Estimated by a model fitted to DFT

At the estimated HSE06 level, vacancy-assisted diffusion of substitutional In on C sites in 4H-silicon carbide (charge state +1) shows a migration barrier of 6.39 eV.
According to ML-predicted r2SCAN, vacancy-assisted diffusion of substitutional Nb on Ga sites in β-gallium oxide (charge state -1) has a migration barrier of 2.37 eV.
According to ML-predicted r2SCAN, Au migration by the vacancy mechanism in TiC (space group Fm-3m) (rock-salt, on Ti's site, paired with a vacancy of Ti) has a migration barrier of 5.24 eV.
At the estimated r2SCAN level, vacancy-assisted diffusion of substitutional O on F sites in orthorhombic yttrium fluoride (charge state -2) shows a migration barrier of 2.45 eV.
At the estimated r2SCAN level, C diffusing interstitially in hexagonal lanthanum oxide (charge state 0) shows a migration barrier of 1.69 eV.
At the estimated r2SCAN level, Br migration by the interstitial mechanism in BeO (space group P63mc) (wurtzite, charge +1) shows a migration barrier of 1.91 eV.
At the ML-estimated r2SCAN level, Ca diffusing interstitially in rhombohedral lithium tantalate (charge state +2) shows a migration barrier of 2.21 eV.
According to surrogate r2SCAN, Be diffusing interstitially in zinc-blende ZnTe (charge state 0) has a migration barrier of 0.63 eV.
At the ML-HSE06 level, P diffusing interstitially in α-quartz germanium dioxide (charge state +1) shows a migration barrier of 1.39 eV.
At the estimated HSE06 level, Cd migration by the interstitial mechanism in HfO2 (space group P21/c) (monoclinic, charge +2) shows a migration barrier of 2.51 eV.
At the ML-predicted r2SCAN level, vacancy-assisted diffusion of substitutional I on N sites in hexagonal boron nitride (charge state +3) shows a migration barrier of 5.32 eV.
According to ML-r2SCAN, Y diffusing interstitially in monoclinic zirconia (charge state +3) has a migration barrier of 2.15 eV.